Task: estimate the ML-r2SCAN+rVV10 result for ZrGe2(021) on SrV2O6(100) (remark: this method failed a lab check).
Answer: work of separation per unit area 0.74 J/m2

Task: estimate the ML-r2SCAN+rVV10 result for WN(0001) on SnS2(0001) (remark: this method failed a lab check).
Answer: work of separation per unit area 3.36 J/m2